These calculated values have been blurred a little, so none is exact

[approximate HSE06] α-Al2O3 in R-3c, Ge on the Al sublattice in the first coordination shell of Hf at a site normally held by Al (remark: some electrons of Ge_Al–Hf_Al(-4) may be the host's own; Ge_Al–Hf_Al(-4) may not be converged; the host may rearrange around Ge_Al–Hf_Al(-4)): -2/-4 level, VBM-referenced = 7.87 eV
[approximate HSE06] monoclinic HfO2, Ba_Hf-V_O pair (remark: at or just beyond a band edge in HSE06): transition level above valence band (-3/-4) = 5.29 eV